# A fitted model's guesses for materials that may not exist

[ML-DFT (r2SCAN)] monoclinic Cu3GeSe3Te (Cm, No. 8): mean interband ε″ (800–2500 nm) = 6
[ML-DFT (r2SCAN)] tetragonal Sr2Au4InSn3 (P-4m2, No. 115): mean interband ε″ (800–2500 nm) = 24
[ML-DFT (r2SCAN)] rhombohedral ZrNi4Ga2Mn (R-3m, No. 166): mean interband ε″ (800–2500 nm) = 32
[ML-DFT (r2SCAN)] hexagonal Yb3Al2Cu2Ni3Sn3 (P-6m2, No. 187): mean interband ε″ (800–2500 nm) = 40
[ML-DFT (r2SCAN)] tetragonal SmRuAsO (I4/mcm, No. 140): mean interband ε″ (800–2500 nm) = 5
[ML-DFT (r2SCAN)] V3AlSnS2 (R-3m): mean interband ε″ (800–2500 nm) = 24
[ML-DFT (r2SCAN)] orthorhombic Al3CuNiPd (Pmmm, No. 47): mean interband ε″ (800–2500 nm) = 16
[ML-DFT (r2SCAN)] hexagonal Ca3GaN2 (P63/mmc, No. 194): mean interband ε″ (800–2500 nm) = 5
[ML-DFT (r2SCAN)] monoclinic Ta4BTl (P2/m, No. 10): mean interband ε″ (800–2500 nm) = 34
[ML-DFT (r2SCAN)] tetragonal LaAuGa3 (I4mm, No. 107): mean interband ε″ (800–2500 nm) = 38
[ML-DFT (r2SCAN)] tetragonal Y2TaCu (P4/mmm, No. 123): mean interband ε″ (800–2500 nm) = 39
[ML-DFT (r2SCAN)] TaMnNbSi3 (P4mm): mean interband ε″ (800–2500 nm) = 35
[ML-DFT (r2SCAN)] Hf3SbN6 (Cmc21): mean interband ε″ (800–2500 nm) = 4
[ML-DFT (r2SCAN)] rhombohedral Sr2Ga3Ir (R-3m, No. 166): mean interband ε″ (800–2500 nm) = 37
[ML-DFT (r2SCAN)] tetragonal Y2Ni4GaGe3 (P-4m2, No. 115): mean interband ε″ (800–2500 nm) = 29
[ML-DFT (r2SCAN)] orthorhombic ScMn2Pt (Cmcm, No. 63): mean interband ε″ (800–2500 nm) = 34